Estimates, from a fitted model

cobaltic chloride; ML-estimated high-frequency dielectric constant; 3.62